Estimates from a network trained on simulations for materials that may not exist (not first-principles results).

K2TiF6 (space group Fm-3m)
functional: ML-DFT (r2SCAN)
conduction-band effective mass: 29 mₑ

Y₄Bi₃I₃Br₂O₈ (space group P4mm, No. 99)
functional: ML-r2SCAN+rVV10
conduction-band effective mass: 0.35 mₑ

KNaB2Cl8 (space group R-3)
functional: ML-r2SCAN+rVV10
conduction-band effective mass: 0.98 mₑ

Sn₇TiO₁₆ (space group P1, No. 1)
functional: ML-DFT (r2SCAN)
conduction-band effective mass: 0.30 mₑ

PtI2Cl2 (space group Cmmm)
functional: ML-r2SCAN+rVV10
conduction-band effective mass: 0.46 mₑ

K₄Na₈Zn₅SeO₁₃ (space group P1̄, No. 2)
functional: ML-DFT (r2SCAN)
conduction-band effective mass: 0.53 mₑ

Ag₆Bi₇B₁₆SbSe₄₂ (space group P2₁/c, No. 14)
functional: ML-r2SCAN+rVV10
conduction-band effective mass: 1.13 mₑ

Ac2MgSiN4 (space group P3121)
functional: ML-DFT (r2SCAN)
conduction-band effective mass: 0.68 mₑ

TlAg₂RhCl₈ (space group P2/m, No. 10)
functional: ML-DFT (r2SCAN)
conduction-band effective mass: 1.32 mₑ

C₁₆H₁₂AgClN₂O₄Mo (space group P1̄, No. 2)
functional: ML-r2SCAN+rVV10
conduction-band effective mass: 8.3 mₑ

CaNiCrO(PO₄)₂ (space group Pnma, No. 62)
functional: ML-r2SCAN+U
conduction-band effective mass: 11.4 mₑ

Ba(PF₃)(PF₆)₂ (space group P2₁2₁2₁, No. 19)
functional: ML-DFT (r2SCAN)
conduction-band effective mass: 1.91 mₑ

Si₂C₆O₄V₂·4H₂O (space group P1̄, No. 2)
functional: ML-r2SCAN+rVV10
conduction-band effective mass: 13.8 mₑ

Sr₂CaB₂S₆ (space group C2/m, No. 12)
functional: ML-DFT (r2SCAN)
conduction-band effective mass: 0.83 mₑ

Ba₄NiGa₂S₆F₄ (space group Cmce, No. 64)
functional: ML-DFT (r2SCAN)
conduction-band effective mass: 9.9 mₑ

RuBr2F2 (space group Cmmm)
functional: ML-r2SCAN+rVV10
conduction-band effective mass: 3.3 mₑ

Ac₂GeAt₂ (space group R3̄m, No. 166)
functional: ML-DFT (r2SCAN)
conduction-band effective mass: 0.43 mₑ

Hg₂SnSiP₄ (space group I4̄, No. 82)
functional: ML-DFT (r2SCAN)
conduction-band effective mass: 0.074 mₑ

KPtO (space group I4/mmm, No. 139)
functional: ML-DFT (r2SCAN)
conduction-band effective mass: 0.95 mₑ

SrCr₂PbO₆ (space group R3, No. 146)
functional: ML-r2SCAN+U
conduction-band effective mass: 0.92 mₑ

Bi₂Te₂S (space group Pnma, No. 62)
functional: ML-r2SCAN+rVV10
conduction-band effective mass: 0.30 mₑ

CsCuTc₂O₈ (space group P3̄, No. 147)
functional: ML-DFT (r2SCAN)
conduction-band effective mass: 2.8 mₑ

CaBiMnSnO₆ (space group P1̄, No. 2)
functional: ML-r2SCAN+U
conduction-band effective mass: 1.76 mₑ

Na2GeH5F (space group P3)
functional: ML-DFT (r2SCAN)
conduction-band effective mass: 0.62 mₑ

CaGa₆Se₁₀ (space group C2, No. 5)
functional: ML-r2SCAN+rVV10
conduction-band effective mass: 0.261 mₑ

LiZrO₃ (space group P1̄, No. 2)
functional: ML-r2SCAN+U
conduction-band effective mass: 3.1 mₑ

Pr3CBr5 (space group C2/m)
functional: ML-DFT (r2SCAN)
conduction-band effective mass: 1.84 mₑ

C₈H₁₂NO₅PS₂ (space group P2₁/m, No. 11)
functional: ML-r2SCAN+rVV10
conduction-band effective mass: 5.6 mₑ

C₈H₈BrPO₄S (space group P1̄, No. 2)
functional: ML-r2SCAN+rVV10
conduction-band effective mass: 5.9 mₑ

magnesium nitrate (Mg(NO₃)₂) (space group Pa3̄, No. 205)
functional: ML-DFT (r2SCAN)
conduction-band effective mass: 11.3 mₑ

TlNF (space group P2₁/c, No. 14)
functional: ML-r2SCAN+rVV10
conduction-band effective mass: 1.22 mₑ

VCr₆O₁₂ (space group R3̄, No. 148)
functional: ML-r2SCAN+U
conduction-band effective mass: 7.8 mₑ